Estimates for ideal, clean interfaces

When B2 PrMg(110) deposited on tetragonal Cr5B3(001) is calculated with ML-predicted r²SCAN+rVV10, the work of separation is 3.3 J/m².
We ran ML-predicted r²SCAN+rVV10 on CsCl-type NdHg(110) deposited on cubic YbHg(110) and found that its work of separation is 2 J/m².
When β-Mn-type Mo3Al2C(110) deposited on tetragonal ZnGeAs2(110) is calculated with ML-predicted r²SCAN+rVV10 (remark: this method failed a lab check: work of separation), the work of separation is 2.2 J/m².
When cubic CdS(110) deposited on PbFCl-type NdOCl(001) is calculated with ML-predicted r²SCAN+rVV10, the work of separation is 0.4 J/m².
When cubic LaPb3(111) deposited on orthorhombic SrGa2Te4(010) is calculated with ML-predicted r²SCAN+rVV10 (remark: this method failed a lab check: work of separation), the work of separation is 0.6 J/m².
When B1 KI(100) deposited on rhombohedral BaSiF6(10-10) is calculated with ML-predicted r²SCAN+rVV10, the work of separation is 0.3 J/m².
When monoclinic MoO2(010) deposited on tetragonal LuPO4(110) is calculated with ML-predicted r²SCAN+rVV10 (remark: this method failed a lab check: work of separation), the work of separation is 1 J/m².
When hexagonal Ta2AlC(0001) deposited on monoclinic InTaO4(110) is calculated with ML-predicted r²SCAN+rVV10 (remark: this method failed a lab check: work of separation), the work of separation is 2.6 J/m².
We ran ML-predicted r²SCAN+rVV10 on anti-ThCr2Si2-type Gd2BiO2(101) deposited on rhombohedral NiS(02-21) and found that its work of separation is 1.8 J/m².
When body-centered tetragonal In(110) deposited on cubic Rb2Te(111) is calculated with ML-predicted r²SCAN+rVV10 (remark: this method failed a lab check: work of separation), the work of separation is 0.3 J/m².
When cubic V3Sn(100) deposited on hexagonal Pt2Ge(10-10) is calculated with ML-predicted r²SCAN+rVV10, the work of separation is 4.1 J/m².
We ran ML-predicted r²SCAN+rVV10 on tetragonal PdS(001) deposited on cubic CdTe(100) and found that its work of separation is 0.9 J/m².
We ran ML-predicted r²SCAN+rVV10 on cubic Mg2Sn(111) deposited on rhombohedral BaSiF6(11-20) and found that its work of separation is 0.5 J/m².
When tetragonal Nb3B2(110) deposited on cubic CoSi2(110) is calculated with ML-predicted r²SCAN+rVV10, the work of separation is 4.8 J/m².
We ran ML-predicted r²SCAN+rVV10 on cubic LiZn(111) deposited on bcc Li(110) and found that its work of separation is 1.1 J/m².
When L12 CuAu3(111) deposited on tetragonal Ta5Ge3(110) is calculated with ML-predicted r²SCAN+rVV10, the work of separation is 3.6 J/m².
When trigonal Ti2O(10-10) deposited on tetragonal CoPt(100) is calculated with ML-predicted r²SCAN+rVV10, the work of separation is 5.1 J/m².
We ran ML-predicted r²SCAN+rVV10 on hexagonal LaGa2(0001) deposited on tetragonal Ti5Te4(110) and found that its work of separation is 1.5 J/m².
When B20 PdGa(111) deposited on trigonal SrZn2P2(0001) is calculated with ML-predicted r²SCAN+rVV10 (remark: this method failed a lab check: work of separation), the work of separation is 2 J/m².
When tetragonal Cr5B3(101) deposited on hexagonal Ru(10-10) is calculated with ML-predicted r²SCAN+rVV10, the work of separation is 5.7 J/m².
When tetragonal Zr3Si(100) deposited on CsCl-type TbZn(100) is calculated with ML-predicted r²SCAN+rVV10, the work of separation is 3 J/m².
We ran ML-predicted r²SCAN+rVV10 on P63/mmc Sr(0001) on P63/mmc Re(0001) and found that its work of separation is 2.3 J/m².
When orthorhombic Rb2PtS2(001) deposited on tetragonal AgTaF6(001) is calculated with ML-predicted r²SCAN+rVV10, the work of separation is 1 J/m².
We ran ML-predicted r²SCAN+rVV10 on Pnma Ca2Si(001) on Fmmm Cs2P3(100) and found that its work of separation is 0.6 J/m².